{"formula": "Ga2GeAl", "sg": "P4/mmm", "xc": "ML-r2SCAN meta-GGA", "width of hyperbolic range [eV]": 0.00}